Estimates, from a fitted model

ML-estimated hardness [GPa]
Ca0.931Y0.4122Mg1.6488Al0.008 1.98
Hf3LaN5 15.5
Ti0.34V0.66 4.00
Sc6GeS5 6.1